Machine-learning estimates, not calculations

When Ta replacing Zr next to In replacing Zr in monoclinic ZrO2 is calculated with ML-hybrid DFT (HSE06), the E_bind (energy released on pairing) for (In_Zr-Ta_Zr)^{-} from In_Zr^{-} + Ta_Zr^{0} is 0.06 eV.
When a K interstitial defect next to Se replacing O in quartz (SiO2) (P3221, #154) is calculated with surrogate hybrid DFT (HSE06), the E_bind (energy released on pairing) for n-type limit, E_F = E_c is 0.97 eV.
When Si replacing Hf next to B replacing Hf in HfO2 (Pca21, #29) is calculated with estimated hybrid DFT (HSE06), the E_bind (energy released on pairing) for neutral defects is 0.98 eV.
We ran surrogate hybrid DFT (HSE06) on Mo replacing In next to Mo replacing In in c-In2O3 and found that its E_bind (energy released on pairing) for neutral defects is -0.67 eV.
When a vacant O site next to W replacing Si in zircon (ZrSiO4) is calculated with ML-hybrid DFT (HSE06) (remark: shallow levels aren't counted), the (−/2−) charge transition level above the VBM is 5.52 eV.
We ran estimated hybrid DFT (HSE06) on Nb replacing Ti next to Ge replacing Ti in anatase (TiO2) and found that its E_bind (energy released on pairing) for (Ge_Ti-Nb_Ti)^{+} from Ge_Ti^{0} + Nb_Ti^{+} is 0.02 eV.
When a N interstitial next to a F interstitial defect in GaN is calculated with ML-hybrid DFT (HSE06) (remark: shallow levels aren't counted), the (−/2−) charge transition level below the CBM is 0.17 eV.
When a Cu interstitial defect next to Si replacing Al in alpha-Al2O3 (R-3c, #167) is calculated with surrogate hybrid DFT (HSE06), the E_bind (energy released on pairing) for neutral defects is 3.42 eV.
When interstitial Fe next to interstitial Fe in hexagonal La2O3 (P-3m1) is calculated with surrogate hybrid DFT (HSE06) (remark: shallow levels aren't counted), the (0/2−) charge transition level above the VBM is 5.04 eV.
When interstitial Si diffusion in ordered crystalline InGaZnO4 (P2/m, #10) (2+ charge state) is calculated with ML-predicted DFT (r2SCAN), the migration barrier is 1.35 eV.
We ran ML-estimated hybrid DFT (HSE06) on Ge on Al's site next to Zn on Al's site in rhombohedral LaAlO3 (R-3c) and found that its E_bind (energy released on pairing) for (Ge_Al-Zn_Al)^{+} from Ge_Al^{+} + Zn_Al^{0} is 0.11 eV.
We ran surrogate hybrid DFT (HSE06) on Pt replacing Ge next to B replacing Ge in zinc-blende Si0.5Ge0.5 (ordered alloy phase) (remark: shallow levels aren't counted) and found that its (−/2−) charge transition level above the VBM is 0.9 eV.
We ran ML-predicted hybrid DFT (HSE06) on a N interstitial defect next to a F substitutional in Si and found that its E_bind (energy released on pairing) for neutral defects is 2.89 eV.
When Li replacing Zn next to Cu replacing Zn in zinc-blende ZnS is calculated with ML-hybrid DFT (HSE06), the E_bind (energy released on pairing) for p-type limit, E_F = E_v is 0.51 eV.
When a Cl interstitial defect next to a C interstitial defect in 2H-MoS2 (P63/mmc, #194) is calculated with ML-estimated hybrid DFT (HSE06), the E_bind (energy released on pairing) for neutral defects is 1.45 eV.
We ran estimated hybrid DFT (HSE06) on La on Sr's site next to P on O's site in tetragonal SrTiO3 (I4/mcm) (remark: shallow levels aren't counted) and found that its (4+/2+) charge transition level above the VBM is 1.89 eV.
When a Si-on-C antisite defect next to Pd replacing Si in 4H-SiC is calculated with ML-predicted hybrid DFT (HSE06), the E_bind (energy released on pairing) for (Pd_Si-Si_C)^{-} from Pd_Si^{-} + Si_C^{0} is 0.77 eV.
When a Mn interstitial defect next to Al replacing Mg in MgO is calculated with ML-hybrid DFT (HSE06) (remark: shallow levels aren't counted), the (+/0) charge transition level above the VBM is 5.63 eV.
When Re on B's site next to Se on N's site in BN (F-43m) is calculated with ML-estimated hybrid DFT (HSE06) (remark: shallow levels aren't counted), the (3+/2+) charge transition level above the VBM is 1.64 eV.
When P on F's site next to Si on Ca's site in CaF2 (Fm-3m) is calculated with estimated hybrid DFT (HSE06) (remark: shallow levels aren't counted), the (4+/2+) charge transition level above the VBM is 3.12 eV.
We ran ML-hybrid DFT (HSE06) on a vacant Be site next to Nb replacing Be in alpha-BeO (remark: shallow levels aren't counted) and found that its (−/2−) charge transition level above the VBM is 7.87 eV.
When a Zn substitutional next to a Br substitutional in Ge is calculated with ML-hybrid DFT (HSE06), the E_bind (energy released on pairing) for neutral defects is 2.68 eV.
We ran estimated DFT (r2SCAN) on Si migration by the vacancy mechanism in Ga2O3 (C2/m) (β-phase, on O's site, paired with a vacancy of O, charge +2) and found that its migration barrier is 2.46 eV.
When interstitial C diffusion in garnet Y3Al5O12 (Ia-3d, #230) (neutral charge state) is calculated with estimated DFT (r2SCAN), the migration barrier is 1.43 eV.